Neural-network predictions for known or invented materials (not calculations).

Q: What does an ML model of a dielectric-dependent hybrid+SOC give for the interface of β-Al₁.₂₅In₀.₅Ga₀.₂₅O₃ with β-Al₀.₅In₀.₂₅Ga₁.₂₅O₃, strained to β-Al₀.₂₅In₀.₂₅Ga₁.₅O₃ (2̄01) (remark: this method failed a lab check)?
A: The CBO (β-Al₀.₅In₀.₂₅Ga₁.₂₅O₃ relative to β-Al₁.₂₅In₀.₅Ga₀.₂₅O₃) is -0.4 eV.

Q: What does ML-r²SCAN give for orthorhombic aluminum iridium silicide (AlIr₃Si₂) in Pmc2₁?
A: The estimated band gap is 0.0 eV.

Q: What does ML-HSE06 give for Mg2B2O in R-3m?
A: The estimated band gap is 0.0 eV.

Task: estimate the ML-r²SCAN result for amorphous As53Y47 oxynitride with 36% N (remark: a learned potential made the glass).
Answer: formation energy -2.2 eV/atom

Q: What does ML-r²SCAN+rVV10 give for glassy ZnO-Ga₂O₃-SnO₂ (molar ratio 76.5:9.3:14.2) (remark: a learned potential made the glass)?
A: The Young's modulus is 102 GPa.

Q: What does ML-r²SCAN+U+rVV10 give for triclinic Sn₃Ti₅Rb₅H₂Cl₃₀ in P1̄ (at 300 K)?
A: The lattice thermal conductivity κ_pure of isotopically pure material is 0.4 W/m·K.

Q: What does ML-r²SCAN+rVV10 give for TbAgSb2 in Pnma?
A: The modulus of rigidity (G) is 38 GPa.

Task: estimate the ML-r²SCAN result for tetragonal cobalt zirconium indium telluride (Co₂Zr₃In₂Te₃) in I4/mmm.
Answer: formation energy per atom -0.6 eV/atom

Task: estimate the ML-r²SCAN result for melt-quenched amorphous Fe₅₅Zr₂₃Mo₁₄C₈ (remark: a learned potential made the glass).
Answer: mass density 7.6 g cm⁻³

Task: estimate the ML-r²SCAN+rVV10 result for bilayer FeC4N2H8O4 (remark: this method failed a lab check).
Answer: ideal work of separation 0.44 J/m²

Task: estimate the ML-r²SCAN+rVV10 result for the MgWO₄ (1̄11)/Os (0001) interface (remark: this method failed a lab check).
Answer: work of separation W_sep 1.2 J/m²

Task: estimate the ML-r²SCAN result for monoclinic Bi₄Ag₃LiSe₄S₄ in P2/m.
Answer: electron band mass 0.25 m₀

Task: estimate the ML-r²SCAN result for monoclinic Fe₂P₃O₁₀Cl in Pc.
Answer: hole effective mass mh* 11 m₀

Q: What does ML-r²SCAN give for a crystalline Cd electrode on amorphous HfO₂ (remark: a learned potential made the glass; this method failed a lab check)?
A: The effective work function is 4.0 eV.

Q: What does ML-r²SCAN give for amorphous Si64Mg30Ti6 oxide (remark: a learned potential made the glass)?
A: The formation energy is -2.9 eV/atom.

Task: estimate the ML-r²SCAN result for the (102) surface of triclinic niobium zirconium oxide (Nb₃ZrO₈) in P1̄ (from the bulk band edges).
Answer: valence band maximum below the vacuum level 4.3 eV